Estimates, from a fitted model

# ML-estimated band gap [eV]; ML-estimated elastic modulus [GPa]; ML-estimated Debye θ [kelvin]; ML-estimated incompressibility [gigapascals]; ML-estimated volume per atom [Å³]
CrBi<sub>2</sub>P<sub>2</sub>O<sub>11</sub>, 2.4 80 320 64 13.45
Cs<sub>3</sub>Ag<sub>9</sub>(PO<sub>4</sub>)<sub>4</sub>, 2.9 38 210 56 15.79
Sr<sub>1.03</sub>La<sub>0.97</sub>FeSbO<sub>6</sub>, 1.8 170 440 152 12.92
Ge0.28Pb0.9Se0.72O0.1, 0.61 39 150 37.4 27.4
SrRb2Ta2O7, 3.8 140 380 95 15.13
P<sub>0.6</sub>V<sub>1.4</sub>CdO<sub>6</sub>, 2.8 90 400 90 12.57
DyNb<sub>2</sub>GaO<sub>8</sub>, 4.4 170 460 183 11.70
KMgCO<sub>3</sub>F, 7.4 90 500 65 12.47
Ca2Si4.9Sn0.1N8, 4.5 250 750 168 11.67
CrAl<sub>2</sub>(PbO<sub>2</sub>)<sub>6</sub>, 2.2 56 230 42.8 16.56
EuScCuSe3, 1.4 77 240 55 22.3
ErFe0.92Al0.08O3, 2.2 220 480 190 11.20
Ca<sub>0.06</sub>Mg<sub>0.94</sub>O, 7.5 280 890 158 9.61
Pb<sub>2.94</sub>Zn<sub>0.06</sub>P<sub>2</sub>O<sub>8</sub>, 4.2 60 260 46.7 14.42
LiGeO<sub>2</sub>, 4.6 100 460 69 11.40
K<sub>3</sub>Er<sub>3</sub>MnSb<sub>2</sub>Se<sub>10</sub>, 1.4 45 190 35.6 28.0